Q: What does ML-r²SCAN give for ScNi5As (P4/mmm, #123)?
A: The largest principal plasma frequency is 2.73 eV.

Q: What does ML-r²SCAN give for Pt5Zn2Al (I4/mmm, #139)?
A: The largest principal plasma frequency is 4.56 eV.

Q: What does ML-r²SCAN give for Hf4Mn5Ga6Rh9 (Cm, #8)?
A: The largest principal plasma frequency is 2.51 eV.

Task: estimate the ML-r²SCAN result for Sc4AuAlC2 (P-6m2, #187).
Answer: largest principal plasma frequency 3.71 eV

Task: estimate the ML-r²SCAN result for MgFe6As4 (P-6m2, #187).
Answer: largest principal plasma frequency 2.05 eV

Task: estimate the ML-r²SCAN result for Mo12As5Se15 (P-1).
Answer: largest principal plasma frequency 1.26 eV

Q: What does ML-r²SCAN give for W2Ge (I4/mmm, #139)?
A: The largest principal plasma frequency is 5.37 eV.

Task: estimate the ML-r²SCAN result for Mn10Ge7 (P-31m).
Answer: largest principal plasma frequency 2.89 eV

Q: What does ML-r²SCAN give for Nb4AlC2 (Cmcm, #63)?
A: The largest principal plasma frequency is 4.05 eV.

Task: estimate the ML-r²SCAN result for Sc2Ta3Fe3B4Ir4 (I-4m2, #119).
Answer: largest principal plasma frequency 2.71 eV

Q: What does ML-r²SCAN give for C12Rh3Ir (Pmma)?
A: The largest principal plasma frequency is 4.32 eV.

Q: What does ML-r²SCAN give for Ti2SnCu3 (Fddd)?
A: The largest principal plasma frequency is 2.69 eV.

Task: estimate the ML-r²SCAN result for ZrSc5Mo6 (Immm, #71).
Answer: largest principal plasma frequency 5.45 eV

Task: estimate the ML-r²SCAN+rVV10 result for Hg5SiTe2 (R-3, #148).
Answer: largest principal plasma frequency 2.20 eV

Q: What does ML-r²SCAN give for Ba3Ir2In (P4/mmm, #123)?
A: The largest principal plasma frequency is 3.84 eV.

Task: estimate the ML-r²SCAN+U result for FeIn2SeO8 (Cmmm, #65).
Answer: largest principal plasma frequency 1.72 eV

Task: estimate the ML-r²SCAN result for AgIr5Bi (P4/mmm).
Answer: largest principal plasma frequency 5.27 eV

Q: What does ML-r²SCAN give for Sr2Ir2Sn (C2/c, #15)?
A: The largest principal plasma frequency is 1.97 eV.

Task: estimate the ML-r²SCAN+rVV10 result for Ba3Pd2As3 (Cmcm, #63).
Answer: largest principal plasma frequency 3.13 eV

Q: What does ML-r²SCAN give for BaZrCoCu3Sb4S3 (P4_2/nnm, #134)?
A: The largest principal plasma frequency is 3.15 eV.

Q: What does ML-r²SCAN give for V4Zn8Ga3Rh (Pmmm, #47)?
A: The largest principal plasma frequency is 2.88 eV.

Q: What does ML-r²SCAN give for Ca8Pd3Au2 (Cmmm)?
A: The largest principal plasma frequency is 3.05 eV.

Task: estimate the ML-r²SCAN+rVV10 result for HgGaI (P3m1, #156).
Answer: largest principal plasma frequency 1.90 eV

Q: What does ML-r²SCAN give for YFeCa (P4/nmm, #129)?
A: The largest principal plasma frequency is 2.61 eV.

Q: What does ML-r²SCAN give for Zr2MnAu3 (R-3m, #166)?
A: The largest principal plasma frequency is 3.50 eV.

Task: estimate the ML-r²SCAN+rVV10 result for Zr2Te3 (P2_1/m, #11).
Answer: largest principal plasma frequency 1.25 eV

Q: What does ML-r²SCAN give for BaCaAu2P2 (P-3m1)?
A: The largest principal plasma frequency is 1.48 eV.

Q: What does ML-r²SCAN give for CaMgInSiNi (P21/m)?
A: The largest principal plasma frequency is 4.92 eV.

Q: What does ML-r²SCAN give for YZrPd2 (P4/mmm)?
A: The largest principal plasma frequency is 5.50 eV.

Task: estimate the ML-r²SCAN result for SrPd6Zn6 (Immm, #71).
Answer: largest principal plasma frequency 5.84 eV

Task: estimate the ML-r²SCAN result for Sr3Ag3Ga (C2/m, #12).
Answer: largest principal plasma frequency 3.29 eV

Q: What does ML-r²SCAN give for Ag8Pt2Cu (C2/m, #12)?
A: The largest principal plasma frequency is 6.70 eV.